# Learned estimates of DFT results for possibly hypothetical materials (not simulated directly)

Crystal & Symmetry & System & Theory & Result \\
\hline
Mn-Pt-Zn compound Mn₅PtZn₆ & Immm, no. 71 & - & ML-r²SCAN & minimum Drude plasma frequency over polarization directions 3.24 eV \\
bismuth plutonium oxide (BiPuO₂) & R3̄m, no. 166 & - & ML-r²SCAN+rVV10 & C44 17.7 GPa \\
scandium platinum silicide (Sc₅Pt₄Si₆) & Immm, no. 71 & - & ML-r²SCAN & C44 78.4 GPa \\
NiIrN & P42/mmc & - & ML-r²SCAN & transverse speed of sound 2.81 km s⁻¹ \\
AcO₂N₂ & R3̄m, no. 166 & - & ML-r²SCAN+rVV10 shifted to the HSE06 gap & estimated absorption onset energy minus bandgap 0.174 eV \\
Au₃Ge₅P₆ & I4̄3m, no. 217 & - & ML-r²SCAN & largest effective transverse piezoelectric coefficient of a clamped film 0.157 C/m2 \\
Na₃BS₃ & P2₁3, no. 198 & temp. 300 K & ML-r²SCAN & phonon thermal conductivity for a grain size of 100 nm 0.69 W/mK \\
palladium barium arsenide (Pd₄BaAs₃) & Imm2, no. 44 & - & ML-r²SCAN & lowest plasmon excitation energy 12.9 eV \\
IrIn₃V₃ZrHf₂ & C2/m, no. 12 & - & ML-r²SCAN & interband contribution to ε_2 at 0.75 eV 34.9 \\
lanthanum cadmium palladium oxide (La₂CdPdO₆) & P2₁/c, no. 14 & - & ML-r²SCAN & mean energy of the longitudinal polar phonons 47.6 meV \\
La₂GeSe & I4₁/amd, no. 141 & - & ML-r²SCAN+rVV10 & tensile modulus 97 GPa \\
tetragonal copper dialuminide (211)/ferroelectric orthorhombic hafnium oxide (110), coincidence cell 2 & - & - & ML-r²SCAN+rVV10 & shortest interfacial contact distance 1.80 Å \\